Machine-learning estimates for real and hypothetical materials.

ML-r²SCAN with HSE06 band edges run on Al6Ca2O11 (No. 136), F substitutional on Ca, in the growth that favours it most (remark: further charges may be stable) finished: formation energy with Fermi level in mid gap = 1.28 eV
an ML model of the study of a defect (r²SCAN, against HSE06's band edges, with one trapped carrier's self-interaction removed) run on Al2WO6 (P-31m), interstitial Cl (remark: further charges may be stable) finished: defect's formation energy in mid-gap, under the growth that favours it = 7.53 eV
an ML model of the study of a defect (r²SCAN, against HSE06's band edges) run on In2Cu2TeS3 (No. 5), F at an interstitial site (remark: further charges may be stable) finished: defect's formation energy in mid-gap, under the growth that favours it = 0.96 eV
ML-r²SCAN+rVV10 with HSE06 band edges run on Tl2Li2GeTe4 (No. 72), Mg substitutional on Li, in the growth that favours it most (remark: further charges may be stable) finished: formation energy with Fermi level in mid gap = 0.31 eV
ML-r²SCAN with HSE06 band edges run on AmNbO4 (I41/a), interstitial O, in the growth that favours it most (remark: further charges may be stable) finished: formation energy with Fermi level in mid gap = 1.76 eV
ML-r²SCAN with HSE06 band edges run on BaHfP2O8 (No. 12), K substitutional on Ba, in the growth that favours it most (remark: further charges may be stable) finished: formation energy with Fermi level in mid gap = -0.53 eV
ML-r²SCAN with HSE06 band edges run on Sr3Ba3Te3N2 (No. 155), N self-interstitial, in the growth that favours it most (remark: further charges may be stable) finished: formation energy with Fermi level in mid gap = 1.53 eV
ML-r²SCAN with HSE06 band edges run on CaGe2O5 (P-1), Li on Ca's site, in the growth that favours it most (remark: further charges may be stable) finished: formation energy with Fermi level in mid gap = 0.80 eV